Machine-learning estimates, not calculations

orthorhombic nickel monosilicide (001)/cubic PdCu3 (100) stack by ML-predicted r²SCAN+rVV10 → work of separation 3.28 J/m^2
interface between ruthenium aluminide (110) and vanadium nitride (001) by ML-predicted r²SCAN+rVV10 (remark: this method has passed no lab check, and failed one on pairs that react) → work of separation 2.52 J/m^2
interface between gallium (010) and tantalum hemicarbide (01−11) by ML-predicted r²SCAN+rVV10 (remark: this method has passed no lab check, and failed one on pairs that react) → work of separation 2.7 J/m^2
tetragonal Sr2Nb5O9 (001)/cubic Co2FeAl (100) stack by ML-predicted r²SCAN+rVV10 → work of separation 3.13 J/m^2
hexagonal hafnium diboride (10-11)/cubic dititanium carbide (110) stack by ML-predicted r²SCAN+rVV10 → work of separation 4.45 J/m^2
Imma BaAg2(011) on P63/mmc Cr2AlC(0001) by ML-predicted r²SCAN+rVV10 → work of separation 2.06 J/m^2
Pm-3m K3AuO(110) on Pnma YAlO3(100) by ML-predicted r²SCAN+rVV10 → work of separation 1.43 J/m^2
P63/mmc Mg(10-11) on Fd-3m YNi2(100) by ML-predicted r²SCAN+rVV10 → work of separation 2.3 J/m^2